Machine-learning estimates, not calculations

When Pm-3m TmAu(110) on P213 PtAl(110) is calculated with ML-predicted r2SCAN+rVV10, the work of separation (WoS) is 3.2 J/m^2. When a Si(111)/Bi2O2Te(101) stack is calculated with ML-predicted r2SCAN+rVV10, the work of separation (WoS) is 1.69 J/m^2.